# A fitted model's guesses (not first-principles results)

[ML-r2SCAN+rVV10 with HSE06 band edges] HfC(100) [Fm-3m] contact on AlGaN2(010) [Pmc21] [wurtzite (10-10)], lattice match 4 (remark: this method failed a lab check): electron injection barrier = 2.18 eV
[ML-r2SCAN+rVV10 with HSE06 band edges] Bi4Se3(0001) [R-3m] contact on HfSe2(0001) [P-3m1] (remark: this method failed a lab check): electron injection barrier = 0.18 eV
[ML-r2SCAN+rVV10 with HSE06 band edges] Hf(10-10) [P63/mmc] contact on LaOCl(001) [P4/nmm] (remark: this method failed a lab check): electron injection barrier = 1.04 eV
[ML-r2SCAN+rVV10 with HSE06 band edges] LaSn3(100) [Pm-3m] contact on Bi2Se3(0001) [R-3m] (remark: this method failed a lab check): electron injection barrier = -0.93 eV